Learned estimates of DFT results for real and hypothetical materials

crystal & symmetry & theory & bulk modulus K [GPa] \\
\hline
Ta3C & I4/mmm & ML-r2SCAN & 245 \\